Neither calculated nor measured, every value below is a machine-learned model's estimate of what the named method would find. Some random noise has been added.

Q: What is the estimated HSE06 binding energy (separated minus paired, all defects neutral) for As at a site normally held by Ti and C on the Ti sublattice side by side in anatase TiO2? A: 0.72 eV.
The entry for H occupying one Si site directly beside an extra Hf atom between lattice sites in SiGe (F-43m) records the estimated HSE06 binding energy (neutral pair relative to its separate neutral parts, positive if bound) as 3.0 eV.
For a system consisting of the vacancy-centred In2C2V cluster in germanium (remark: all defects neutral), the estimated HSE06 overall binding energy is 1.75 eV.
Entry for a single Ni interstitial immediately neighbouring one Ca atom in place of a host In atom in In2O3 (Ia-3): estimated HSE06 complex binding energy (sum of the two neutral formation energies minus that of the neutral pair) = about 3.1 eV.
Estimated HSE06 predicts the stepwise interstitial binding energy for a complex of one vacancy and four B on adjoining lattice sites in Ge with a single Hf interstitial attached (remark: all defects neutral) to be 5.3 eV.
The estimated r2SCAN value of the interfacial work of separation (both surfaces relaxed, impurity retained by the one that binds it more strongly) for an interface holding 13.4 O atoms per square nanometre between NiAl(110) and Si-ended 312 MAX-type Ti3SiC2(0001) (remark: not checked against measurements) is 0.8 J/m2.
Evaluating the defect-pair binding energy for P occupying one S site as a nearest neighbour of the Sc adatom in monolayer WS2 (remark: all defects neutral) with estimated HSE06 gives about 2.7 eV.
Density functional theory with estimated HSE06 puts the interstitial trapping energy (energy before capture minus energy after, neutral charge states throughout) for an extra vanadium atom between lattice sites held at a vacancy with two C on neighbouring lattice sites in germanium at 5.03 eV.
Based on estimated HSE06, the defect binding energy (pair and separate parts all uncharged, positive means bound) for a vacancy left by a missing C atom adjacent to an extra Co atom between lattice sites in 3C-SiC is estimated at about 4.3 eV.
For the best-site segregation energy (interface minus semiconductor interior) of the Li interstitial at the Au3Cu/Si(001) interface (remark: an idealized interface), estimated r2SCAN yields about -1.1 eV.
For Rh(001) bonded to HfO2(100) (polar orthorhombic hafnia structure) with 7.9 atoms/nm² of C in between (remark: this method failed a lab check: a work of adhesion's change between two substrates), the work of separation (relaxed, with the impurity staying on whichever surface gives the lower energy) at the estimated r2SCAN+rVV10 level of theory is 0.65 J/m2.
The estimated HSE06 neutral-pair binding energy (positive when the pair is more stable than its separate neutral parts) for a pair of adjacent defects in SiGe, ordered as zinc blende (the real alloy is random) comprising interstitial vanadium and the Ni-on-Ge substitution is about 2.2 eV.
When the EuSi2/Ge(110) heterointerface hosting an extra Nb atom between lattice sites (remark: an idealized interface) is treated with estimated r2SCAN, the best-site segregation energy is about -3.97 eV.
In the case of a complex of Zr substituting for W and a vacancy left by a missing W atom at nearest-neighbour separation in monolayer WSe2, the defect binding energy (pair and separate parts all uncharged, positive means bound) from estimated HSE06 is 0.5 eV.
The estimated r2SCAN data give the interfacial work of separation for La2SiO5(100) (X1 oxyorthosilicate structure) coated with Pt(001), with an amount of F equivalent to 1/2 ML at the boundary (remark: not checked against measurements) as 0.8 J/m².
For C on the O sublattice with an empty O lattice site as its nearest neighbour in fluorite CeO2, estimated HSE06 gives the pair binding energy (neutral charge states, negative if unbound) as about 1.7 eV.
The value we adopt for the estimated r2SCAN+rVV10 film-substrate work of separation (including relaxation, with the impurity remaining on the surface where it is more stable) of Si-ended Ti3SiC2(0001) (312 MAX structure) coated with Sn(100), with an amount of F equivalent to 0.60 ML at the boundary (remark: this method has passed no lab check, and failed one on pairs that react) is 0.7 J/m2.
